Estimated by a model fitted to DFT

formula  symmetry  system  functional  result
theta-Al2O3  -  vanadium interstitial next to C substituting for Al  estimated HSE06  binding energy (positive if they attract) (C_Al(+1) + vanadium_i(+2) → C_Al–vanadium_i(+3)) 0.03 eV
hexagonal La2O3  P-3m1  complex of Ta substituting for La and Sr at a site normally held by La at nearest-neighbour separation  ML-estimated HSE06  neutral binding energy 4.27 eV